Estimated by a model fitted to DFT

At the ML-estimated r2SCAN+rVV10 level, cubic Rh (100) on top of trigonal MgCl<sub>2</sub> (0001) (remark: this method failed a lab check: work of separation) shows a work of separation of 0.32 J/m².

At the ML-estimated r2SCAN+rVV10 level, cubic TiPtSn (110) on top of cubic LiZnN (110) shows a work of separation of 2.25 J/m².

At the ML-estimated r2SCAN+rVV10 level, I-42d CuGaSe2(110) on P63/mmc YSF(10-10) shows a work of separation of 0.64 J/m².

According to ML-estimated r2SCAN+rVV10, cubic Au (110) on top of orthorhombic BaTiO<sub>3</sub> (100) (remark: this method failed a lab check: work of separation) has a work of separation of 1.05 J/m².

According to ML-estimated r2SCAN+rVV10, tetragonal In (001) on top of hexagonal BaAgSb (0001) (remark: this method failed a lab check: work of separation) has a work of separation of 1.02 J/m².

According to ML-estimated r2SCAN+rVV10, Pm-3m Ba3SnO(100) on Pm-3m LaCd(110) has a work of separation of 1.34 J/m².

At the ML-estimated r2SCAN+rVV10 level, tetragonal AgAlS<sub>2</sub> (101) on top of orthorhombic KAuO<sub>2</sub> (010) shows a work of separation of 0.36 J/m².

According to ML-estimated r2SCAN+rVV10, tetragonal In (110) on top of cubic SrF<sub>2</sub> (110) (remark: this method failed a lab check: work of separation) has a work of separation of 0.35 J/m².

According to ML-estimated r2SCAN+rVV10, Ru(0001) on BeO(11−20) (wurtzite structure) (remark: this method failed a lab check: a work of adhesion's change between two substrates) has a work of separation of 1.08 J/m².

According to ML-estimated r2SCAN+rVV10, hexagonal NiSb (10-10) on top of cubic Co<sub>2</sub>MnGe (111) has a work of separation of 2.94 J/m².

At the ML-estimated r2SCAN+rVV10 level, hexagonal Co (0001) on top of cubic CsH (100) (remark: this method failed a lab check: work of separation) shows a work of separation of 0.41 J/m².

According to ML-estimated r2SCAN+rVV10, hexagonal LaZn<sub>5</sub> (10-10) on top of tetragonal OsAl<sub>2</sub> (001) (remark: this method failed a lab check: work of separation) has a work of separation of 2.37 J/m².

According to ML-estimated r2SCAN+rVV10, orthorhombic BaPd (010) on top of orthorhombic V<sub>2</sub>B<sub>3</sub> (111) has a work of separation of 1.65 J/m².

According to ML-estimated r2SCAN+rVV10, cubic GdSb (100) on top of cubic Pd (100) has a work of separation of 3.12 J/m².

According to ML-estimated r2SCAN+rVV10, Bi(0001) on RuO2(101) (rutile structure) (remark: this method has passed no lab check, and failed one on pairs that react) has a work of separation of 0.78 J/m².

At the ML-estimated r2SCAN+rVV10 level, cubic HoHg (100) on top of monoclinic TaSb<sub>2</sub> (10-1) shows a work of separation of 2.45 J/m².

At the ML-estimated r2SCAN+rVV10 level, tetragonal AlInP<sub>2</sub> (112) [zincblende (110)] on top of cubic SrF<sub>2</sub> (110) shows a work of separation of 1.03 J/m².

According to ML-estimated r2SCAN+rVV10, TiAl (101) bonded to TiSi (001) (remark: this method has passed no lab check, and failed one on pairs that react) has a work of separation of 3.05 J/m².

According to ML-estimated r2SCAN+rVV10, orthorhombic CaZrO<sub>3</sub> (010) on top of cubic CeO<sub>2</sub> (110) has a work of separation of 1.56 J/m².

At the ML-estimated r2SCAN+rVV10 level, cubic ScF<sub>3</sub> (110) on top of cubic Cs<sub>2</sub>ZrCl<sub>6</sub> (110) shows a work of separation of 0.31 J/m².

According to ML-estimated r2SCAN+rVV10, orthorhombic Ir<sub>2</sub>Si (010) on top of cubic NbN (100) has a work of separation of 3.11 J/m².

According to ML-estimated r2SCAN+rVV10, tetragonal NbRu (101) on top of monoclinic TaAs<sub>2</sub> (20-1) has a work of separation of 3.32 J/m².

According to ML-estimated r2SCAN+rVV10, cubic Mo<sub>3</sub>Ge (100) on top of tetragonal HgI<sub>2</sub> (001) (remark: this method failed a lab check: work of separation) has a work of separation of 1.66 J/m².

At the ML-estimated r2SCAN+rVV10 level, W (110) bonded to Ca-terminated CaTiO<sub>3</sub> (010) (remark: this method failed a lab check: a work of adhesion's change between two substrates) shows a work of separation of 1.47 J/m².

According to ML-estimated r2SCAN+rVV10, Im-3m K(110) on Fm-3m ZrO2(110) (remark: this method failed a lab check: work of separation) has a work of separation of 0.52 J/m².

According to ML-estimated r2SCAN+rVV10, cubic TbN (100) on top of cubic LiCl (100) has a work of separation of 0.87 J/m².

According to ML-estimated r2SCAN+rVV10, Sr (001) bonded to Y<sub>2</sub>Si<sub>2</sub>O<sub>7</sub> (111) (remark: this method failed a lab check: a work of adhesion's change between two substrates) has a work of separation of 0.88 J/m².

According to ML-estimated r2SCAN+rVV10, hexagonal Ti<sub>3</sub>Al (0001) on top of hexagonal MoN (11-20) has a work of separation of 5.44 J/m².

At the ML-estimated r2SCAN+rVV10 level, cubic Rh<sub>2</sub>P (100) on top of tetragonal TiAlN<sub>2</sub> (110) [rock salt (100)] shows a work of separation of 3.31 J/m².

According to ML-estimated r2SCAN+rVV10, rhombohedral Bi (0001) on top of tetragonal FePt (101) has a work of separation of 1.59 J/m².

According to ML-estimated r2SCAN+rVV10, trigonal TiSe<sub>2</sub> (0001) on top of hexagonal Ti<sub>2</sub>AlN (0001) has a work of separation of 2.73 J/m².

At the ML-estimated r2SCAN+rVV10 level, hexagonal Pt<sub>2</sub>Ge (10-10) on top of monoclinic Sr<sub>2</sub>Ru<sub>3</sub>O<sub>10</sub> (100) shows a work of separation of 1.44 J/m².